Neural-network predictions for known or invented materials:

triclinic Sn₁₇H₁₅ClO₂S [P1] | ML-r²SCAN+rVV10 | heat of formation -0.2 eV/atom
monoclinic Y₃C₂ (0 0 1) surface [C2/m] | ML-r2SCAN | E_vac − EF 3.3 eV
amorphous Ta-La-Si-O (cation ratio Ta:La:Si = 46:38:16) | an ML model of a learned potential | specific mass 6.1 g cm⁻³
triclinic Zn₃AsBr₃ [P-1] | ML-HSE06 | predicted band gap 2.7 eV
InAs₁₋ₓPₓ (x = 0.625)/AlAs₁₋ₓPₓ (x = 0.1875) grown on In₀.₁₂₅Al₀.₈₇₅Sb(110) | ML-HSE06 + spin-orbit coupling (remark: this method failed a lab check) | band offset VBM(InAs₀.₃₇₅P₀.₆₂₅) − VBM(AlAs₀.₈₁₂₅P₀.₁₈₇₅) 0.1 eV
rhombohedral GaAlF₆ [R-3] | ML-r2SCAN | static dielectric constant 5.3
crystalline NiW electrode on a-HfO₂, with 2 interfacial O atoms per nm² | ML-r2SCAN (remark: a learned potential made the glass; this method failed a lab check) | EWF 4.4 eV
trigonal HfZr₃Si₄ [P321] | ML-r2SCAN | plasma energy 2.6 eV
monoclinic InAlTe₃ [Cc], nickel replacing indium (Ni_{In}), at the defect's most favorable μ limit | ML-r²SCAN+rVV10 with HSE06 band edges (remark: further charges may be stable) | defect formation enthalpy with the Fermi energy at midgap 0.8 eV
polar orthorhombic hafnia-structured ZrO₂(110) with a Be(0001) overlayer | ML-r²SCAN+rVV10 with HSE06 band edges | electron Schottky barrier 1.7 eV
amorphous (Ti₀.₅₃Si₀.₄₇)O₂ | ML-r²SCAN with HSE06's shift (remark: a learned potential made the glass; this method failed a lab check) | predicted Eg (Tauc) 4.5 eV
monoclinic Pd₄Al₃ (3 1 -1) surface [C2/c] | ML-RPBE | E_vac − EF 4.5 eV